ML-DFT-r2SCAN predicts that Ba$_{6}$Ga$_{2}$B$_{3}$As$_{3}$O$_{22}$ (space group No. 82) has a mean longitudinal optical phonon energy of 41.8 meV.

ML-DFT-r2SCAN predicts that Na$_{3}$SnGe$_{2}$P$_{3}$ (space group No. 8) has a mean longitudinal optical phonon energy of 24.5 meV.

ML-DFT-r2SCAN gives Sr$_{2}$CaV$_{6}$Sn$_{3}$O$_{24}$ (space group No. 9) a mean longitudinal optical phonon energy of 50.8 meV.

ML-r²SCAN+rVV10 and r²SCAN gives BaAg$_{2}$SnSe$_{3}$O (space group No. 1) a mean longitudinal optical phonon energy of 19.2 meV.

ML-DFT-r2SCAN predicts that NaCuAl$_{2}$Te$_{4}$ (space group No. 121) has a mean longitudinal optical phonon energy of 29.7 meV.

ML-DFT-r2SCAN gives CaGa$_{2}$Se$_{2}$Te$_{2}$ (space group No. 66) a mean longitudinal optical phonon energy of 21.4 meV.

ML-DFT-r2SCAN gives GdAl$_{6}$BiAs$_{2}$O$_{17}$ (space group No. 15) a mean longitudinal optical phonon energy of 71.1 meV.

ML-DFT-r2SCAN predicts that SrAl(BO$_{3}$)F$_{2}$ (space group No. 2) has a mean longitudinal optical phonon energy of 52.5 meV.

ML-DFT-r2SCAN predicts that Ba$_{4}$CaEuTiCl$_{10}$F$_{6}$ (space group No. 25) has a mean longitudinal optical phonon energy of 28.7 meV.

ML-r²SCAN+rVV10 and r²SCAN predicts that HgGeTeI$_{2}$Cl (space group No. 9) has a mean longitudinal optical phonon energy of 12.2 meV.

ML-DFT-r2SCAN gives BaGeTeO$_{6}$ (space group No. 149) a mean longitudinal optical phonon energy of 52.7 meV.

ML-DFT-r2SCAN gives Ca2Ta2O7 (space group C2/c) a mean longitudinal optical phonon energy of 67.1 meV.

ML-r²SCAN+rVV10 and r²SCAN predicts that W2SeS3 (space group P3m1) has a mean longitudinal optical phonon energy of 37.2 meV.

ML-DFT-r2SCAN predicts that Mg2GeO4 (space group Fddd) has a mean longitudinal optical phonon energy of 68.7 meV.

ML-DFT-r2SCAN predicts that BaZnPbF$_{6}$ (space group No. 143) has a mean longitudinal optical phonon energy of 38.4 meV.

ML-r²SCAN+rVV10 and r²SCAN gives BaAgBiO3 (space group P21/m) a mean longitudinal optical phonon energy of 39.7 meV.

ML-DFT-r2SCAN gives Sr$_{2}$CaSnS$_{5}$ (space group No. 36) a mean longitudinal optical phonon energy of 28.5 meV.

ML-DFT-r2SCAN gives GeTe3O8 (space group Ia-3) a mean longitudinal optical phonon energy of 57.2 meV.

ML-DFT-r2SCAN predicts that Sr4ZrSO9 (space group Pbcn) has a mean longitudinal optical phonon energy of 56.3 meV.

ML-DFT-r2SCAN predicts that CaYO(PO$_{4}$) (space group No. 2) has a mean longitudinal optical phonon energy of 60.7 meV.

ML-r²SCAN+rVV10 and r²SCAN predicts that Fr$_{9}$Na$_{3}$BrCl$_{3}$O$_{4}$ (space group No. 2) has a mean longitudinal optical phonon energy of 23.7 meV.

ML-DFT-r2SCAN predicts that Si$_{8}$C$_{3}$F$_{22}$ (space group No. 5) has a mean longitudinal optical phonon energy of 62.0 meV.

ML-DFT-r2SCAN predicts that triclinic RbSO4F (space group No. 2) has a mean longitudinal optical phonon energy of 27.2 meV.

ML-r²SCAN+rVV10 and r²SCAN gives CaNa$_{2}$SnSe$_{3}$S (space group No. 8) a mean longitudinal optical phonon energy of 24.7 meV.